Machine-learning estimates, not calculations

ML-estimated HSE06 hybrid DFT predicts that a defect pair of a substitutional Y impurity at the Hf site and a substitutional Fe impurity at the Hf site in monoclinic hafnium dioxide (#14) (remark: shallow levels aren't counted) has a transition level above valence band (-1/-2) of 1.48 eV.